PbZrO3/BaZrxSn1−xO3 (x = 0.5) heterojunction, coherently strained to (001)-oriented PbHfO3
functional: an ML model of a dielectric-dependent hybrid with spin–orbit coupling
remark: this method failed a lab check
hole barrier from the first layer into the second: 1.3 eV

β-(AlxGa1−x)2O3 (x = 0.25)/β-Al1.25In0.5Ga0.25O3 heterojunction, coherently strained to (010)-oriented β-Al1.25In0.25Ga0.5O3
functional: an ML model of a dielectric-dependent hybrid with spin–orbit coupling
remark: this method failed a lab check
hole barrier from the first layer into the second: 0.2 eV

CaTiO3/PbTixGe1−xO3 (x = 0.5) heterojunction, coherently strained to (001)-oriented PbZr0.75Sn0.25O3
functional: an ML model of a dielectric-dependent hybrid with spin–orbit coupling
remark: this method failed a lab check
hole barrier from the first layer into the second: -0.6 eV

β-AlIn0.5Ga0.5O3/β-In0.5Ga1.5O3 on β-Al0.5Ga1.5O3(010)
functional: an ML model of a dielectric-dependent hybrid with spin–orbit coupling
remark: this method failed a lab check
hole barrier from the first layer into the second: -0.1 eV

β-(AlxGa1−x)2O3 (x = 0.25)/β-Al0.25In0.25Ga1.5O3 heterojunction, coherently strained to (−201)-oriented β-Al0.75Ga1.25O3
functional: an ML model of a dielectric-dependent hybrid with spin–orbit coupling
remark: this method failed a lab check
hole barrier from the first layer into the second: -0.2 eV

CaHfO3/CaZrO3 heterojunction, coherently strained to (001)-oriented LaAl0.5Ga0.5O3
functional: an ML model of a dielectric-dependent hybrid with spin–orbit coupling
remark: this method failed a lab check
hole barrier from the first layer into the second: 0.0 eV

β-AlIn0.25Ga0.75O3/β-Ga2O3 on β-Al1.25In0.5Ga0.25O3(−201)
functional: an ML model of a dielectric-dependent hybrid with spin–orbit coupling
remark: this method failed a lab check
hole barrier from the first layer into the second: -0.1 eV

SrHfO3/LaScO3 heterojunction, coherently strained to (001)-oriented In0.5Bi0.5ScO3
functional: an ML model of a dielectric-dependent hybrid with spin–orbit coupling
remark: this method failed a lab check
hole barrier from the first layer into the second: -0.5 eV